Neural-network predictions for known or invented materials

Calculations on a-Si₈As₆₁Te₁₃Se₁₈ with ML-r²SCAN+D3 (remark: a learned potential made the glass) yield a predicted gap without tail states of 1.35 eV.
Calculations on the (101̄0) surface of TiNiP₂ (P6₃/mmc) with ML-RPBE yield an adsorption energy of H by RPBE of -0.17 eV.
With ML-r²SCAN+rVV10 with HSE06 band edges, we obtain for Rb_Ba in BaSe (Fm3̄m) (growth conditions most conducive to defect formation) (remark: further charges may be stable) a formation energy with Fermi level in mid gap of -0.06 eV.
Calculations on the dilute limit of Cu doping in bcc Ca with ML-r2SCAN yield a heat of solution from its element of 0.72 eV.